Surrogate-model predictions

{"compound": "monoclinic TaSe₃(001)/cubic MgAg(110)", "method": "surrogate r2SCAN+rVV10", "work of separation W_sep [J/m^2]": 1.2}
{"compound": "Fdd2 PtF4(100) on P63/mmc MoSe2(0001)", "method": "surrogate r2SCAN+rVV10", "work of separation W_sep [J/m^2]": 0.65}
{"compound": "P-62m TaN(11-20) on R-3m Ca2AsI(10-14)", "method": "surrogate r2SCAN+rVV10", "remark": "this method failed a lab check: work of separation", "work of separation W_sep [J/m^2]": 0.99}
{"compound": "tetragonal FeNi(101)/orthorhombic HfSi₂(010)", "method": "surrogate r2SCAN+rVV10", "work of separation W_sep [J/m^2]": 4.19}
{"compound": "P-6m2 MoP(10-10) on P-3m1 Pr2O2S(01-11)", "method": "surrogate r2SCAN+rVV10", "remark": "this method failed a lab check: work of separation", "work of separation W_sep [J/m^2]": 0.89}
{"compound": "hexagonal Ti₂AlC(0001)/orthorhombic NbB(001)", "method": "surrogate r2SCAN+rVV10", "work of separation W_sep [J/m^2]": 4.12}
{"compound": "cubic Fe₄N(100)/cubic ZnS(100)", "method": "surrogate r2SCAN+rVV10", "remark": "this method failed a lab check: work of separation", "work of separation W_sep [J/m^2]": 2.68}
{"compound": "I4/mmm In(101) on Pmmn CuTe(001)", "method": "surrogate r2SCAN+rVV10", "work of separation W_sep [J/m^2]": 0.45}
{"compound": "P63/mmc Cr2AlC(0001) on R-3c GaF3(10-14)", "method": "surrogate r2SCAN+rVV10", "remark": "this method failed a lab check: work of separation", "work of separation W_sep [J/m^2]": 1.97}
{"compound": "orthorhombic SrSi₆N₈(010)/cubic Li₂Te(111)", "method": "surrogate r2SCAN+rVV10", "work of separation W_sep [J/m^2]": 0.72}
{"compound": "AlB2-type ThNi₂(0001)/antifluorite Ir₂P(111)", "method": "surrogate r2SCAN+rVV10", "work of separation W_sep [J/m^2]": 5.27}
{"compound": "Mo₅Si₃(101) covered by Zn(0001)", "method": "surrogate r2SCAN+rVV10", "remark": "this method has passed no lab check, and failed one on pairs that react", "work of separation W_sep [J/m^2]": 2.76}